LiHTeS₄ (010) (Pc, no. 7); ML-r²SCAN+rVV10; VBM depth below vacuum: 5.78 eV
alpha-Cr, Sc at infinite dilution; ML-r2SCAN meta-GGA; solution energy E_sol (elemental solute reference): 1.50 eV